Surrogate-model predictions for possibly hypothetical materials (not simulated directly)

Within ML-r²SCAN with HSE06 band edges, the interface between Zr and 4H-SiC(0001) (remark: this method failed a lab check) is found to have an n-type barrier height of 1.12 eV.
MnF4 in C2/c, No. 15 was studied in ML-r²SCAN+U, where its me* equals 4.8 m_0.
Within ML-r²SCAN+rVV10, R-3m Cs2O(0001) deposited on P-43m Cu3TaTe4(100) (remark: this method failed a lab check) is found to have a work of separation W_sep of 0.52 J/m2.
Within ML-r²SCAN+rVV10, SrZn2Bi2 in I4/mmm, No. 139 is found to have a heat of formation of -0.34 eV atom⁻¹.
The (1 0 0) surface plane of ScAg3 in Pmmn, No. 59 was studied in ML-DFT-r2SCAN, where its vacuum work function equals 4.10 eV.
Within ML-r²SCAN with HSE06 band edges, a Mn atom occupying a Zr lattice site (MnZr) in BaZrO3 in Pm-3m, No. 221 (at the chemical potential limit most favorable to the defect) (remark: further charges may be stable) is found to have an E_form (EF at midgap) of 0.78 eV.
Zr6AsS2 in Pnnm, No. 58 was studied in ML-DFT-r2SCAN, where its heat of formation equals -1.18 eV atom⁻¹.
the I4_1/amd LuVO4(100)/C2/c Y2SiO5(10-1) heterojunction was studied in ML-r²SCAN+rVV10 with HSE06 band edges, where its VBO (LuVO4 relative to Y2SiO5) equals -0.39 eV.
The (0 1 0) surface plane of LiCN in Pmmn, No. 59 (from the bulk band edges) was studied in ML-DFT-HSE06, where its valence band maximum below the vacuum level equals 8.46 eV.
Within ML-DFT-r2SCAN, ScV2C2 in R-3m, No. 166 is found to have an estimated band-gap energy of 0.00 eV.
Within ML-DFT-r2SCAN, the interface between crystalline MoTiC2 and a-Al2O3 (remark: a learned potential made the glass) is found to have an unrelaxed Wad of 0.94 J/m2.
ML MoTe2 in contact with TaSe2 was studied in ML-r²SCAN+rVV10 with HSE06 band edges (remark: this method failed a lab check), where its n-type barrier height equals 1.37 eV.